Machine-learning estimates, not calculations

Task: estimate the ML-HSE result for an In–Be defect pair (In_C–Be_C) in cubic carbon (Fd-3m).
Answer: E_bind (energy released on pairing) for Be_C^{-1} + In_C^{0} -> (Be_C-In_C)^{-1} 4.84 eV

Task: estimate the ML-estimated HSE result for an Y–Sn defect pair (Y_Al–Sn_Al) in w-aluminium nitride.
Answer: E_bind (energy released on pairing) for Sn_Al^{+1} + Y_Al^{0} -> (Sn_Al-Y_Al)^{+1} -0.02 eV

Q: What does ML-HSE give for Ag on Si's site next to Be on Si's site in 4H-SiC (P63mc)?
A: The E_bind (energy released on pairing) for neutral pair from neutral constituents is 0.99 eV.

Q: What does ML-estimated HSE give for a S–Ba defect pair (S_O–Ba_Hf) in o-hafnium dioxide (Pca2_1)?
A: The E_bind (energy released on pairing) for Ba_Hf^{0} + S_O^{+4} -> (Ba_Hf-S_O)^{+4} is 3.46 eV.